# Properties predicted by machine learning for possibly hypothetical materials (not simulated directly)

ML-r²SCAN run on cubic Ba₃Si₄ in Pa-3, #205, at T = 300 K finished: κ_ph = 1.21 W/(m K)